Estimates only: a machine-learned model predicted what each named method would give, and no value below is a calculation or measurement. Some random noise has been added.

Going by ML-estimated r2SCAN+rVV10, the interfacial work of separation for Ta(110) on TiAl-ended Ti3AlN(001) (antiperovskite type) with 7.4e14 atoms/cm² of B trapped beneath the film (remark: this method has passed no lab check, and failed one on pairs that react) should be 4.7 J/m².
The work of separation after relaxation obtained with ML-estimated r2SCAN+rVV10 for the Sn(100)/TaN(110) (rock salt structure) interface with 8.6 atoms/nm² of Cl (remark: this method has passed no lab check, and failed one on pairs that react) is 0.8 J/m².
Turning to the Li(110)/TaN-ended Ta2N(-12-11) (ε-Fe2N type) junction incorporating Cl at an areal density of 9.8 nm^-2 (remark: not checked against measurements), the ML-estimated r²SCAN relaxed separation work amounts to 0.91 J/m².
For a system consisting of In2O3(110) (bixbyite structure) covered first with Cl at 0.83 monolayer coverage and then with CuPd(110) (remark: not checked against measurements), the ML-estimated r²SCAN film-substrate work of separation (including relaxation, with the impurity remaining on the surface where it is more stable) is 0.16 J/m².
When the Pt3Sn(111)/O-ended PdCoO2(0001) (delafossite type) stack with F at 7.9 atoms per nm² between the layers (remark: this method has passed no lab check, and failed one on pairs that react) is treated with ML-estimated r2SCAN+rVV10, the relaxed film-substrate work of separation is 0.68 J/m².
Turning to SiC(110) (zinc blende structure) covered first with 8.1e14 H atoms per square centimetre and then with Cd(0001) (remark: not checked against measurements), the ML-estimated r²SCAN film-substrate work of separation (including relaxation, with the impurity remaining on the surface where it is more stable) amounts to 0.3 J/m².
With exchange and correlation described by ML-estimated r²SCAN, the interfacial work of separation (both surfaces relaxed, impurity retained by the one that binds it more strongly) for the Mo(110)/LiF(001) (rock salt type) interface with 12.7 Al atoms per square nanometre (remark: not checked against measurements) is 0.4 J/m².
Going by ML-estimated r2SCAN+rVV10, the work of separation (relaxed, with the impurity staying on whichever surface gives the lower energy) for the interface between Al(111) and AlN(10-10) (wurtzite type) containing 13.0 atoms/nm² of S (remark: this method failed its lab check) should be about 1.1 J/m².
For reference, the ML-estimated r²SCAN impurity-modified work of separation for RuAl(110) on LaScO3(001) (orthorhombic perovskite type) with 1.3e15 atoms/cm² of S between them (remark: not checked against measurements) is about 0.4 J/m².
With the ML-estimated r2SCAN+rVV10 functional, the work of adhesion (energy per area to part the interface into relaxed surfaces, leaving the impurity where the energy is lower) for CuAu(101) in contact with Li3PO4(110) (lithiophosphate type) across an interface containing F at 6.5 atoms per nm² (remark: this method failed a lab check: a work of adhesion's change between two substrates) works out to about 0.31 J/m².
Within the ML-estimated r²SCAN approximation, the relaxed interfacial work of separation for Cu3Au(111)/IrO2(101) (rutile type) with 1.1e15 Al atoms per square centimetre between film and substrate (remark: not checked against measurements) takes the value 2.5 J/m².
Estimated work of separation (relaxed, with the impurity staying on whichever surface gives the lower energy) for an overlayer of Mo(110) on Co-ended CoSi(111) (FeSi type) with 7.0 atoms of O per square nanometre at the buried interface (remark: not checked against measurements) (ML-estimated r²SCAN): 1.53 J/m².
Property: relaxed separation work (lower of the values for leaving the impurity on the film or on the substrate); system: Al(111) in contact with TiSi2(010) (C49 structure) across an interface containing Si impurities at 1.0e15 cm⁻² (remark: not checked against measurements); ML-estimated r²SCAN value: 1.5 J/m².
